Within ML-DFT (r2SCAN), Ge–Zr–Nb–O glass (15.1 at.% Ge, 10 at.% Zr, 7.1 at.% Nb and 67.8 at.% O) (remark: a learned potential made the glass) is found to have a DC dielectric constant of 12.8.

Si–B–O–N glass (33.6 at.% Si, 4.6 at.% B, 37.1 at.% O and 24.7 at.% N) was studied in ML-DFT (r2SCAN) (remark: a learned potential made the glass), where its DC dielectric constant equals 5.33.

Zn–Ta–Ba–O glass (30.9 at.% Zn, 9.4 at.% Ta, 2.6 at.% Ba and 57.1 at.% O) was studied in ML-DFT (r2SCAN) (remark: a learned potential made the glass), where its DC dielectric constant equals 15.4.

Within ML-DFT (r2SCAN), amorphous Ge28Se33S39 (remark: a learned potential made the glass) is found to have a DC dielectric constant of 6.41.

Within ML-DFT (r2SCAN), amorphous Si57Te43 (remark: a learned potential made the glass) is found to have a DC dielectric constant of 12.4.

Al–Bi–Ge–Ti–O glass (12.2 at.% Al, 9.2 at.% Bi, 9.2 at.% Ge, 6.3 at.% Ti and 63.1 at.% O) was studied in ML-DFT (r2SCAN) (remark: a learned potential made the glass), where its DC dielectric constant equals 14.4.

Within ML-DFT (r2SCAN), Ti–Si–La–O glass (29.5 at.% Ti, 2.7 at.% Si, 1.3 at.% La and 66.4 at.% O) (remark: a learned potential made the glass) is found to have a DC dielectric constant of 27.5.

Si–Al–O–N glass (33.9 at.% Si, 9 at.% Al, 8.6 at.% O and 48.5 at.% N) was studied in ML-DFT (r2SCAN) (remark: a learned potential made the glass), where its DC dielectric constant equals 8.6.

Within ML-DFT (r2SCAN), amorphous Al72Si28 oxynitride with 82% N (remark: a learned potential made the glass) is found to have a DC dielectric constant of 9.9.

Within ML-DFT (r2SCAN), Si–Al–Ca–O glass (19.8 at.% Si, 13.9 at.% Al, 2.9 at.% Ca and 63.4 at.% O) (remark: a learned potential made the glass) is found to have a DC dielectric constant of 5.77.

Within ML-DFT (r2SCAN), GeTeSe glass (atomic ratio Ge:Te:Se = 20:24:56) (remark: a learned potential made the glass) is found to have a DC dielectric constant of 11.7.

Within ML-DFT (r2SCAN), Al–Si–B–O glass (23 at.% Al, 8.4 at.% Si, 6.9 at.% B and 61.7 at.% O) (remark: a learned potential made the glass) is found to have a DC dielectric constant of 6.33.

Within ML-DFT (r2SCAN), amorphous La39Ga34Ge27 oxide (remark: a learned potential made the glass) is found to have a DC dielectric constant of 15.3.

Within ML-DFT (r2SCAN), amorphous Ca69Mo31 oxide (remark: a learned potential made the glass) is found to have a DC dielectric constant of 13.8.

Al–Si–O–N glass (22 at.% Al, 19.5 at.% Si, 31 at.% O and 27.5 at.% N) was studied in ML-DFT (r2SCAN) (remark: a learned potential made the glass), where its DC dielectric constant equals 8.3.

Within ML-DFT (r2SCAN), GaSbS glass (atomic ratio Ga:Sb:S = 22:16:62) (remark: a learned potential made the glass) is found to have a DC dielectric constant of 14.7.

Within ML-DFT (r2SCAN), Si–Hf–Al–O–N glass (17.5 at.% Si, 11.9 at.% Hf, 10.3 at.% Al, 31.9 at.% O and 28.3 at.% N) (remark: a learned potential made the glass) is found to have a DC dielectric constant of 11.8.

Within ML-DFT (r2SCAN), amorphous Al79Mo21 oxynitride with 77% N (remark: a learned potential made the glass) is found to have a DC dielectric constant of 13.7.

Within ML-DFT (r2SCAN), Si–B–O–N glass (31.8 at.% Si, 9 at.% B, 23.7 at.% O and 35.5 at.% N) (remark: a learned potential made the glass) is found to have a DC dielectric constant of 6.14.

amorphous Al3Se97 was studied in ML-DFT (r2SCAN) (remark: a learned potential made the glass), where its DC dielectric constant equals 8.2.

MgAgTeSe glass (atomic ratio Mg:Ag:Te:Se = 11:3:81:5) was studied in ML-DFT (r2SCAN) (remark: a learned potential made the glass), where its DC dielectric constant equals 34.1.

Within ML-DFT (r2SCAN), Ti–Ge–Zr–O glass (12.7 at.% Ti, 11 at.% Ge, 9.7 at.% Zr and 66.7 at.% O) (remark: a learned potential made the glass) is found to have a DC dielectric constant of 17.1.

Within ML-DFT (r2SCAN), Y–Zr–Hf–O glass (19.4 at.% Y, 9.9 at.% Zr, 7.3 at.% Hf and 63.4 at.% O) (remark: a learned potential made the glass) is found to have a DC dielectric constant of 20.5.

Within ML-DFT (r2SCAN), Si–B–O–N glass (25.3 at.% Si, 17.6 at.% B, 17.1 at.% O and 40 at.% N) (remark: a learned potential made the glass) is found to have a DC dielectric constant of 6.25.

Within ML-DFT (r2SCAN), Hf–P–Al–O glass (20.7 at.% Hf, 9.9 at.% P, 1.3 at.% Al and 68.1 at.% O) (remark: a learned potential made the glass) is found to have a DC dielectric constant of 11.6.

AlCH glass (atomic ratio Al:C:H = 32:18:50, density 1.954 g/cm³) was studied in ML-DFT (r2SCAN) (remark: a learned potential made the glass), where its DC dielectric constant equals 7.48.

amorphous Hf59Ta22Si19 oxide was studied in ML-DFT (r2SCAN) (remark: a learned potential made the glass), where its DC dielectric constant equals 14.7.

Within ML-DFT (r2SCAN), amorphous Sb34As16Te35Se15 (remark: a learned potential made the glass) is found to have a DC dielectric constant of 38.3.

Hf–Si–O–N glass (28.5 at.% Hf, 9 at.% Si, 37.5 at.% O and 25 at.% N) was studied in ML-DFT (r2SCAN) (remark: a learned potential made the glass), where its DC dielectric constant equals 18.8.

Within ML-DFT (r2SCAN), GeSiSbSe glass (atomic ratio Ge:Si:Sb:Se = 6:12:30:52) (remark: a learned potential made the glass) is found to have a DC dielectric constant of 16.5.

Within ML-DFT (r2SCAN), amorphous Ta58Te34Zr8 oxide (remark: a learned potential made the glass) is found to have a DC dielectric constant of 20.0.

Within ML-DFT (r2SCAN), NbZrSiS glass (atomic ratio Nb:Zr:Si:S = 42:14:25:19) (remark: a learned potential made the glass) is found to have a DC dielectric constant of 18.7.